## CaNiGe₂ (Cmcm)
ML-DFT (r2SCAN) results
elastic constant C13: 60 GPa

## Mn₃TeSe₂ (Ibam)
ML-DFT (r2SCAN) results
maximum magnetic moment on an individual atom: 4.2 μ_B